Values estimated by a neural network for possibly hypothetical materials.

| formula | space group | system | theory | remark | result |
|---|---|---|---|---|---|
| OsLa₂B₁₀ | Pbam | - | ML-r²SCAN | - | predicted E_gap 0.00 eV |
| ZnBe4O5 | Imm2 | - | ML-r²SCAN | without LO-TO splitting | highest Γ-point phonon frequency 890 cm^-1 |
| ε-ZnO₂H₂(001)/cubic ZnS(110) interface | - | - | ML-r2SCAN+rVV10 | this method failed a lab check | work of separation per unit area 0.83 J/m^2 |
| MgSc₄ | I4/m | - | ML-r²SCAN | - | enthalpy of formation 0.04 eV/atom |
| amorphous Sb oxynitride with 36% N | - | - | ML-r²SCAN | a learned potential made the glass | predicted bandgap with tail states 1.90 eV |
| OsTe₁₅O₄₈ | R3̄ | - | ML-HSE06 | - | ε∞ 4.50 |
| LiBS₃ | Pnma | temperature: 300 | ML-r2SCAN+rVV10 | - | direction-averaged phonon thermal conductivity of the isotopically pure crystal at room temperature from the Boltzmann transport equation with r2SCAN 2.09 W/mK |
| Ti–Mg–Ta–O glass (25.6 at.% Ti, 6.7 at.% Mg, 2.8 at.% Ta and 64.9 at.% O) | - | - | an ML model of a learned potential | - | mass density ρm 4.59 g/cm^3 |
| Zr₃Y₂LaTe₉ | I222 | - | ML-r2SCAN+rVV10 | - | predicted E_gap 0.00 eV |
| amorphous Ge11Se77Te12 | - | - | ML-r2SCAN+D3 | a learned potential made the glass | predicted bandgap without tail states 1.46 eV |
| C₇H₉N₃S | P2₁/c | - | ML-r2SCAN+rVV10 | - | hole effective mass 6.6 m0 |
| Cd in Cu at 650 K | - | - | ML-r²SCAN | - | GB segregation free energy -0.50 eV |
| La–Ga–O glass (28.8 at.% La, 11.2 at.% Ga and 60 at.% O) | - | - | ML-r2SCAN with HSE06's shift | a learned potential made the glass; this method failed a lab check | predicted Tauc gap energy ET 4.87 eV |
| Sn₂HgMgAs₄ | I4̄ | Co substituting for Mg, growth conditions most conducive to defect formation | ML-r2SCAN+rVV10 with HSE06 band edges | further charges may be stable | formation energy with the Fermi level at midgap 1.25 eV |
| Y2Au on c-BN(001) | - | - | ML-r²SCAN | - | interface energy E_int 2.07 J/m^2 |
| interface of GaAs₀.₅Sb₀.₅ with In₀.₀₆₂₅Ga₀.₉₃₇₅Sb, strained to InP (001) | - | - | ML-HSE06 + SOC | this method failed a lab check | VBO (GaAs₀.₅Sb₀.₅ − In₀.₀₆₂₅Ga₀.₉₃₇₅Sb) -0.49 eV |
| KTaF6 | P42/mcm | (102) surface, from the bulk band edges | ML-HSE06 | - | E_vac − E_VBM 11.22 eV |
| interface of β-AlIn₀.₂₅Ga₀.₇₅O₃ with β-Al₀.₂₅In₀.₂₅Ga₁.₅O₃, strained to β-Al₂O₃ (001) | - | - | an ML model of a dielectric-dependent hybrid + SOC | this method failed a lab check | CBO (β-Al₀.₂₅In₀.₂₅Ga₁.₅O₃ − β-AlIn₀.₂₅Ga₀.₇₅O₃) -0.57 eV |
| Yb₂TeI₂ | R3̄m | - | ML-r2SCAN+rVV10 | - | conduction-band effective mass 0.56 m0 |
| Zr–Ba–Ta–Hf–O glass (19.4 at.% Zr, 8.5 at.% Ba, 4.9 at.% Ta, 2.5 at.% Hf and 64.7 at.% O) | - | - | ML-r2SCAN+rVV10 | a learned potential made the glass | Young's modulus of elasticity 92 GPa |
| ZrSiSb glass (atomic ratio Zr:Si:Sb = 29:50:21) | - | - | ML-r2SCAN with HSE06's shift | a learned potential made the glass; this method failed a lab check | predicted Tauc gap energy ET 1.77 eV |
| SmPdNaO₄ | P4₁22 | (110) slab | ML-r²SCAN | 4f levels left out | E_vac − E_VBM 4.41 eV |
| CaC₂O₅ | P1̄ | Ca vacancy | ML-HSE06 | further charges may be stable | (0/−1) defect level above the top of the valence band 1.10 eV |
| Ni2LaSbO6 | R3 | - | ML-r²SCAN | - | direction-averaged phonon thermal conductivity of the isotopically pure crystal at room temperature from the Boltzmann transport equation with r2SCAN 5.4 W/mK |
| CuZnCs₄Ge₂ | C222 | - | ML-r²SCAN | - | predicted E_gap 0.06 eV |
| Mn4TeS3 | R3m | - | ML-r²SCAN | - | electronic part of the relative permittivity at the r²SCAN level 5.95 |
| CuLaTeS | P2₁/c | Al substituting for Cu | ML-r2SCAN with HSE06 band edges | further charges may be stable | (+1/0) defect level above the top of the valence band 1.00 eV |
| MnS₂O₅ | Pbcn | - | ML-r2SCAN+U and HSE06 | - | static dielectric constant ε0 7.0 |
| ZnCs2GeTe4 | I-4 | - | ML-r²SCAN | - | electronic part of the relative permittivity at the r²SCAN level 5.99 |
| AlInAg₂Se₄ | I4̄ | W substituting for In | ML-DD-RSH-CAM | further charges may be stable | (+1/0) defect level above the top of the valence band 1.18 eV |
| NbIr₃/CdTe(001) | - | - | ML-r²SCAN | - | interface energy E_int 1.49 J/m^2 |
| sulvanite-type Cu₃VSe₄(110)/tetragonal Mo₅Si₃(110) interface | - | - | ML-r2SCAN+rVV10 | this method failed a lab check | work of separation per unit area 1.96 J/m^2 |